Machine-learning estimates for materials that may not exist (not simulated directly)

Calculations on Ti3CuIn2C (space group Fd-3m) with ML-r²SCAN yield an incompressibility of 132 GPa.
With ML-r2SCAN+rVV10, we obtain for a film of TiAl(101) on SrO(110) (remark: this method failed a lab check) an ideal work of separation of 1.74 J/m^2.
With ML-r²SCAN, we obtain for Ta5Ti10Ge5Te8S2 (space group Pnma) an enthalpy of formation of -0.78 eV/atom.
Calculations on bilayer NaGePO3F(OH) with ML-r2SCAN+rVV10 (remark: this method failed a lab check) yield a W_sep of 0.479 J/m^2.
With ML-r2SCAN+rVV10 with HSE06 band edges, we obtain for Pb(001) on CaF2(111) (fluorite structure) a Schottky barrier height for electrons of 3.69 eV.
Calculations on V(110) on YAlO3(010) (orthorhombic perovskite structure) with ML-r2SCAN+rVV10 with HSE06 band edges yield a Schottky barrier height for electrons of 3.25 eV.
With ML-r2SCAN+U and HSE06, we obtain for CaPdF6 (space group R-3) a static dielectric constant of 4.94.
With ML-r²SCAN, we obtain for Mn3Zn4Al2 (space group C2/m) a Drude plasma frequency of 3.76 eV.
Calculations on Sn2N3H (space group P-3) with ML-r²SCAN yield an incompressibility of 66 GPa.
Calculations on Sr2Pd2Si (space group Fdd2) with ML-HSE06 yield an estimated band gap of 0.00 eV.
With ML-r2SCAN+rVV10, we obtain for Sc4Cr2Se3S3Br6 (space group Pmm2) an estimated band gap of 0.96 eV.
Calculations on Si-site As in Cd2GeSiSb4 (space group I-4) with ML-r2SCAN with HSE06 band edges (remark: further charges may be stable) yield a (0/+1) level relative to the valence band maximum of 0.45 eV.
With ML-r²SCAN, we obtain for crystalline HfNb on amorphous ZrO2 with 7 O/nm² between them (remark: a learned potential made the glass; this method failed a lab check) an EWF of 3.55 eV.
Calculations on an O vacancy defect in copper tungstate (space group P2/c) with ML-r2SCAN with HSE06 band edges (remark: further charges may be stable) yield a (0/+1) level relative to the valence band maximum of 2.51 eV.
Calculations on the GaN–MgZnO (12.5% Mg) heterointerface grown on GaN(0001) with ML-HSE06 with spin–orbit coupling (remark: this method failed a lab check) yield a conduction band discontinuity ΔEc (positive if higher in the second layer) of -0.21 eV.
With ML-r²SCAN, we obtain for ErPt2 on top of 4H-SiC(0001) a specific interface energy γi of 1.19 J/m^2.